A fitted model's guesses for known or invented materials (not simulated directly):

Sr4Sb2Se (I-42d) | ML-r²SCAN+rVV10 | shear modulus 23.0 GPa
C2Cl2Zr3 (P-3m1), (01-12) facet | ML-DFT (r2SCAN) | surface energy 0.75 J/m2
a-TiZrON (21 at.% Ti, 14 at.% Zr, 55.3 at.% O and 9.8 at.% N) | ML-r²SCAN+rVV10 (remark: a learned potential made the glass) | formation energy -3.17 eV/atom
BaGa2O4 (P2_1/c) | ML-DFT (r2SCAN) | static dielectric constant 11.5
ZrO(C2O4) (P4/nmm) | ML-DFT (r2SCAN) | electronic permittivity by r2SCAN 3.39
melt-quenched amorphous Sn37Ga14Te39Se10 (at.%) | ML-DFT (r2SCAN) (remark: a learned potential made the glass) | static dielectric constant 31.6
Th2SnTe (R-3m), (0001) surface | ML-DFT-PBEsol | work function 4.12 eV
junction between KNbO3 and BaGe0.5Zr0.5O3, coherently strained to (001)-oriented BaSnO3 | an ML model of a dielectric-dependent hybrid + spin-orbit coupling (remark: this method failed a lab check) | hole barrier from the first layer into the second 0.43 eV
BHO3Sr (P6_3/mmc) | ML-DFT (r2SCAN) | hole mass 1.87 m_e
ScPt3 on top of GaAs (100) | ML-DFT (r2SCAN) | interface energy 0.56 J/m²
a-Hf0.8Be0.2O1.8 on a GaN substrate | ML-r²SCAN with hybrid band edges (remark: a learned potential made the glass; this method failed a lab check) | electron barrier 1.99 eV
BaBi2F10O (P-1) | ML-r²SCAN+rVV10 | hole mass 17.9 m_e
AgHMn2Rb2S4 (C2/m) | ML-DFT (r2SCAN) | estimated band gap 1.90 eV
amorphous 78.5SiO2–10.5Sc2O3–11MgO (mol%) | ML-DFT (r2SCAN) (remark: a learned potential made the glass) | formation energy -3.04 eV/atom
CdS4Sb2 (Pm), 300 K | ML-r²SCAN+rVV10 | isotopically pure lattice thermal conductivity 1.27 W/(m K)
TiN(001) on LaOBr(001) (matlockite structure) | ML-r²SCAN+rVV10 with HSE06 band edges | electron barrier 0.48 eV